| Crystal | Space group | Method | ε_s |
|---|---|---|---|
| CsSrSbCl6 | P312 | ML-r2SCAN and r2SCAN+rVV10 | 7 |
| Li2Rb2GeTe4 | Fmm2 | ML-r2SCAN+rVV10 | 9 |
| Mg3Bi12Te7O14 | Cm | ML-r2SCAN and r2SCAN+rVV10 | 64 |
| ScHfAsS2 | R-3m | ML-HSE06+D3 | 29 |
| Ag4Li(CN2)2(N3) | I4/mmm | ML-r²SCAN | 11 |
| Na2CrI4 | P21/c | ML-r2SCAN+U and HSE06 | 8 |
| CdAl2TeSe3 | P1 | ML-r2SCAN and r2SCAN+rVV10 | 9 |
| Tl2SnSe5 | P1 | ML-r2SCAN and r2SCAN+rVV10 | 21 |
| LaWO4Cl | P21/c | ML-r²SCAN | 13 |
| kieserite-type ZnSeO4·H2O | - | ML-r²SCAN | 8 |
| Mg5Te4S | I-4m2 | ML-r2SCAN and r2SCAN+rVV10 | 7 |
| RbTl2GeS3 | C2/m | ML-r2SCAN and r2SCAN+rVV10 | 17 |
| V4CdCo3O14 | P-1 | ML-r2SCAN+U | 12 |
| Ta2SiO7 | Cccm | ML-r²SCAN | 18 |
| ordered Cs0.5K0.5NbTe2 | P63/mmc | ML-r2SCAN and r2SCAN+rVV10 | 15 |
| RaN3 | I4/mcm | ML-r2SCANh | 11 |